Within ML-r2SCAN+rVV10 and r2SCAN, Cu2ScAlTe4 (I-4, No. 82) is found to have a largest shear thickness coupling k2 of 0.0 %.

Within ML-r²SCAN, LiMg2Be2TlS6 (Pmc21, No. 26) is found to have a largest shear thickness coupling k2 of 2.5 %.

CdSb2 (Pna21, No. 33) was studied in ML-r2SCAN and HSE06, where its largest shear thickness coupling k2 equals 0.2 %.

Within ML-r²SCAN, TeP2 (P41212, No. 92) is found to have a largest shear thickness coupling k2 of 0.1 %.

Si7Ge7Se4N12O4 (P4212, No. 90) was studied in ML-r²SCAN, where its largest shear thickness coupling k2 equals 0.1 %.

Within ML-r2SCAN+rVV10 and r2SCAN, Bi3InTe6 (R3m) is found to have a largest shear thickness coupling k2 of 22.9 %.

Ba2Rb2AsP (P-6m2, No. 187) was studied in ML-r2SCAN+rVV10 and r2SCAN, where its largest shear thickness coupling k2 equals 0.5 %.

Ba3Si6O9As4 (R3m, No. 160) was studied in ML-r²SCAN, where its largest shear thickness coupling k2 equals 1.0 %.

TbNiBi (F-43m) was studied in ML-r²SCAN, where its largest shear thickness coupling k2 equals 0.7 %.

HoAgTe2 (P-421m, No. 113) was studied in ML-r2SCAN+rVV10 and r2SCAN, where its largest shear thickness coupling k2 equals 2.1 %.

Mg4Se3S (R3m) was studied in ML-r2SCAN+rVV10 and r2SCAN, where its largest shear thickness coupling k2 equals 4.2 %.

Within ML-r2SCAN+rVV10 and r2SCAN, GaAl3Sb4 (P-43m, No. 215) is found to have a largest shear thickness coupling k2 of 0.2 %.